Approximate values from a learned model for possibly hypothetical materials.

With ML-r²SCAN with hybrid band edges, we obtain for an a-P2O3/InSb gate stack (remark: a learned potential made the glass; this method failed a lab check) a conduction band offset ΔEc (positive if lower in InSb) of 4.9 eV. With ML-r²SCAN+rVV10, we obtain for Al3Sc(111) deposited on YF3(111) (remark: this method failed a lab check) an ideal work of separation (W_sep) of 0.7 J/m^2. Calculations on Na3GdGa3Cu3I18 (P-1) with ML-r²SCAN+rVV10 yield a heat of formation of -0.8 eV/atom. Calculations on the β-Al0.5In0.25Ga1.25O3/β-Al1.25In0.25Ga0.5O3 heterojunction, coherently strained to (010)-oriented β-Al1.25Ga0.75O3 with an ML model of a dielectric-dependent hybrid with spin–orbit coupling (remark: this method failed a lab check) yield a valence band offset ΔEv (positive if lower in β-Al1.25In0.25Ga0.5O3) of 0.3 eV.